Surrogate-model predictions

Calculations on hexagonal Dy (0001) with a tetragonal Pt3Ge (211) overlayer with ML-estimated r2SCAN+rVV10 yield a work of separation of 4.19 J/m².

Calculations on tetragonal Co2B (101) with a cubic CoAl (110) overlayer with ML-estimated r2SCAN+rVV10 yield a work of separation of 4.42 J/m².

Calculations on Pm-3m Ni3Ge(111) on P63/mmc Cr2AlC(0001) with ML-estimated r2SCAN+rVV10 yield a work of separation of 4.81 J/m².

With ML-estimated r2SCAN+rVV10, we obtain for P63/mmc Zr2InN(0001) on Pmmn CuTe(001) a work of separation of 2.39 J/m².

Calculations on Fd-3m LiZn(110) on R3m InSe(0001) with ML-estimated r2SCAN+rVV10 (remark: this method failed a lab check: work of separation) yield a work of separation of 0.52 J/m².

With ML-estimated r2SCAN+rVV10, we obtain for cubic SnTe (110) with a hexagonal LaCu2 (10-10) overlayer (remark: this method failed a lab check: work of separation) a work of separation of 1.43 J/m².

Calculations on orthorhombic OsP2 (010) with a rhombohedral NaNO3 (0001) overlayer with ML-estimated r2SCAN+rVV10 yield a work of separation of 1.34 J/m².

Calculations on tetragonal CaMoO4 (101) with an orthorhombic MgSiN2 (100) overlayer with ML-estimated r2SCAN+rVV10 yield a work of separation of 1.45 J/m².

With ML-estimated r2SCAN+rVV10, we obtain for Fd-3m Bi2Ru2O7(100) on Fd-3m ZnAl2S4(100) (remark: this method failed a lab check: work of separation) a work of separation of 2.5 J/m².

With ML-estimated r2SCAN+rVV10, we obtain for Pm-3m Ti3AlC(100) on Pa-3 CuS2(100) a work of separation of 4.12 J/m².

Calculations on rhombohedral Ca2PI (0001) with a B3 AlSb (111)A overlayer with ML-estimated r2SCAN+rVV10 yield a work of separation of 0.54 J/m².

Calculations on cubic FeS2 (100) with a B1 KF (100) overlayer with ML-estimated r2SCAN+rVV10 yield a work of separation of 0.35 J/m².